formula  symmetry  case  theory  remark  result
trigonal Hf7TiAlN7 (hafnium titanium aluminum nitride)  P3m1  -  ML-DFT (r2SCAN)  -  resistivity ρ at 300 K 50 μΩ·cm
Pmmn TaNi3(100) on Cmcm InPO4(010)  -  -  ML-r2SCAN+rVV10  this method failed a lab check  work of separation 1.9 J m-2
Mg4FeRu3  P-3m1  -  ML-DFT (r2SCAN)  -  enthalpy of formation 0.1 eV per atom
monoclinic BaY2Pd4Ga2 intermetallic  C2/m  -  ML-DFT (r2SCAN)  -  G-modulus 23 GPa
4H-SiC–amorphous Sc0.8Si0.2O1.6 interface  -  -  ML-r2SCAN with hybrid band edges  a learned potential made the glass; this method failed a lab check  electron injection barrier 1.1 eV
monolayer phosphorene on Ru(10-10)  -  -  ML-r2SCAN+rVV10 with HSE06 band edges  this method failed a lab check  barrier height ΦBn 0.6 eV
junction between CdSe and In0.6875Al0.1875Ga0.125P, (110) orientation, at the in-plane lattice constant of GaSb  -  -  ML-HSE06+SOC  this method failed a lab check  Ec(second layer) - Ec(first layer) 0.1 eV
MoSb2S6 bilayer  -  -  ML-r2SCAN+rVV10  this method failed a lab check  work of separation 0.30 J m-2
MnCoSi on AlGaN2(10-10)  -  -  ML-r2SCAN with HSE06 band edges  this method failed a lab check  barrier height ΦBn 1.8 eV
orthorhombic MgZn2Se3 (magnesium zinc selenide)  Imm2  neutral selenium-site vacancy (V_{Se}), at the Se-rich extreme  ML-r2SCAN+rVV10  -  defect formation energy 4.0 eV
hexagonal EuCuAl intermetallic  P-62m  (10-10) slab  ML-DFT (r2SCAN)  -  work function φ 2.5 eV
triclinic Ba2Sr8Pd intermetallic  P-1  (100) slab  ML-DFT (r2SCAN)  -  E_surf 0.3 J m-2
monoclinic N1 O1 Sn1  P2_1/c  -  ML-hybrid DFT (HSE06)  -  estimated bandgap 2.6 eV
monoclinic Al1 Mg1 Sb1 Te1  Cc  tellurium-site vacancy (V_{Te})  ML-DD-RSH-CAM  further charges may be stable  (0/+) donor level above the valence band 1.0 eV
orthorhombic Ni2HfO4 (nickel hafnium oxide)  Pbam  oxygen interstitial (O_{i}), under the most favorable growth conditions for the defect  ML-r2SCAN with HSE06 band edges  further charges may be stable  formation energy with the Fermi level at midgap 1.7 eV
Sr(001)/HfSiO4(101) (zircon type) stack  -  -  ML-r2SCAN+rVV10  this method failed a lab check  work of separation 1.5 J m-2